ML-hybrid DFT (HSE06) gives a beryllium-site vacancy (V_Be) in tetragonal Be2SiO4 [P-42m, No. 111] (remark: further charges may be stable) a (+/0) CTL above the VBM of 0.81 eV.
ML-r²SCAN with HSE06 band edges predicts that an aluminum interstitial (Al_i) in orthorhombic SrAl2O4 [Pna21, No. 33] (remark: further charges may be stable) has a (+/0) CTL above the VBM of 5.72 eV.
ML-hybrid DFT (HSE06) gives hydrogen at an interstitial site (H_i) in orthorhombic P [Cmce, No. 64] (remark: further charges may be stable) a (+/0) CTL above the VBM of 0.22 eV.
ML-r²SCAN with HSE06 band edges gives tellurium at the antimony position (Te_Sb) in cubic TaRuSb [F-43m, No. 216] (remark: further charges may be stable) a (+/0) CTL above the VBM of 1.28 eV.
ML-DD-RSH-CAM gives Y vacancy in LaYMo2N6 [C2/c] (remark: further charges may be stable) a (+/0) CTL above the VBM of 1.65 eV.
ML-hybrid DFT (HSE06) gives osmium at the tungsten position (Os_W) in tetragonal In2WO6 [P42/mnm, No. 136] (remark: further charges may be stable) a (+/0) CTL above the VBM of 0.53 eV.
ML-hybrid DFT (HSE06) gives sulfur at the oxygen position (S_O) in trigonal BaLaNbO5 [P3, No. 143] (remark: further charges may be stable) a (+/0) CTL above the VBM of 1.59 eV.
ML-hybrid DFT (HSE06) gives sulfur at the nitrogen position (S_N) in cubic Ba4P6ON12 [I-43m, No. 217] (remark: further charges may be stable) a (+/0) CTL above the VBM of 3.43 eV.
ML-r²SCAN with HSE06 band edges gives interstitial Ag in Na2AgP [Cmcm] (remark: further charges may be stable) a (+/0) CTL above the VBM of 1.24 eV.
ML-hybrid DFT (HSE06) predicts that silicon at the gallium position (Si_Ga) in orthorhombic PbGa2Te4 [Cccm, No. 66] (remark: further charges may be stable) has a (+/0) CTL above the VBM of 1.19 eV.
ML-hybrid DFT (HSE06) predicts that S vacancy in LiHgPS4 [I-4] (remark: further charges may be stable) has a (+/0) CTL above the VBM of 0.97 eV.
ML-r²SCAN with HSE06 band edges predicts that nickel at an interstitial site (Ni_i) in monoclinic BeTi2O4 [P21/c, No. 14] (remark: further charges may be stable) has a (+/0) CTL above the VBM of 1.45 eV.
ML-hybrid DFT (HSE06) predicts that nickel at the gallium position (Ni_Ga) in cubic ordered Ga0.25Al0.75Sb [P-43m, No. 215] (remark: further charges may be stable) has a (+/0) CTL above the VBM of 0.01 eV.
ML-DD-RSH-CAM gives an oxygen-site vacancy (V_O) in melilite-type Ca2MgGe2O7 (remark: further charges may be stable) a (+/0) CTL above the VBM of 3.74 eV.
ML-hybrid DFT (HSE06) gives niobium at the zirconium position (Nb_Zr) in triclinic Zr2GeCF12 [P-1, No. 2] (remark: further charges may be stable) a (+/0) CTL above the VBM of 3.01 eV.
ML-r²SCAN with HSE06 band edges gives calcium at the cadmium position (Ca_Cd) in orthorhombic Ag2CdSnS4 [Pmn21, No. 31] (remark: further charges may be stable) a (+/0) CTL above the VBM of 0.01 eV.
ML-r²SCAN+rVV10 with HSE06 band edges predicts that rubidium at the selenium position (Rb_Se) in monoclinic IrSbSe [P21/c, No. 14] (remark: further charges may be stable) has a (+/0) CTL above the VBM of 0.38 eV.
ML-hybrid DFT (HSE06) predicts that I on S's site in CuBS2 [I-42d] (remark: further charges may be stable) has a (+/0) CTL above the VBM of 2.05 eV.
ML-r²SCAN with HSE06 band edges predicts that a nitrogen-site vacancy (V_N) in orthorhombic ScTa5H2N10 [Pnc2, No. 30] (remark: further charges may be stable) has a (+/0) CTL above the VBM of 2.03 eV.
ML-hybrid DFT (HSE06) gives hydrogen at an interstitial site (H_i) in monoclinic Ag2HgSnTe3S [Cm, No. 8] (remark: further charges may be stable) a (+/0) CTL above the VBM of 0.51 eV.
ML-hybrid DFT (HSE06) gives C on O's site in CaSiO3 [C2/c] (remark: further charges may be stable) a (+/0) CTL above the VBM of 3.14 eV.
ML-hybrid DFT (HSE06) gives fluorine at the selenium position (F_Se) in orthorhombic Ag2CdSnSe2S2 [Fmm2, No. 42] (remark: further charges may be stable) a (+/0) CTL above the VBM of 0.89 eV.
ML-r²SCAN+rVV10 with HSE06 band edges predicts that vanadium at the aluminum position in tetragonal CuHg2AlSe4 [I-4, No. 82] (remark: further charges may be stable) has a (+/0) CTL above the VBM of 0.47 eV.
ML-hybrid DFT (HSE06) predicts that Te on As's site in Mg2SnSiAs4 [I-4] (remark: further charges may be stable) has a (+/0) CTL above the VBM of 1.59 eV.
ML-hybrid DFT (HSE06) predicts that sulfur at the chlorine position (S_Cl) in rhombohedral ordered MgBr0.5Cl1.5 [R-3m, No. 166] (remark: further charges may be stable) has a (+/0) CTL above the VBM of 1.31 eV.
ML-DD-RSH-CAM predicts that S vacancy in Sr2Cu2NpS5 [C2/m] (remark: further charges may be stable) has a (+/0) CTL above the VBM of 1.38 eV.
ML-hybrid DFT (HSE06) predicts that holmium at the cadmium position (Ho_Cd) in cubic Cd6Sn5As12 [I-43m, No. 217] (remark: further charges may be stable; 4f levels left out) has a (+/0) CTL above the VBM of 0.52 eV.
ML-r²SCAN with HSE06 band edges predicts that interstitial Na in NaOH·H2O [Pbca] (remark: further charges may be stable) has a (+/0) CTL above the VBM of 6.07 eV.
ML-DD-RSH-CAM predicts that W on Ta's site in Li3TaO4 [I-43m] (remark: further charges may be stable) has a (+/0) CTL above the VBM of 5.21 eV.
ML-r²SCAN+rVV10 with HSE06 band edges predicts that a sulfur interstitial (S_i) in tetragonal ordered BeSe0.5S0.5 [P-4m2, No. 115] (remark: further charges may be stable) has a (+/0) CTL above the VBM of 0.48 eV.
ML-DD-RSH-CAM predicts that tungsten at the antimony position (W_Sb) in cubic CsK2Sb (remark: further charges may be stable) has a (+/0) CTL above the VBM of 1.31 eV.
ML-hybrid DFT (HSE06) predicts that Si on P's site in Sr3AlP3 [Cmce] (remark: further charges may be stable) has a (+/0) CTL above the VBM of 0.32 eV.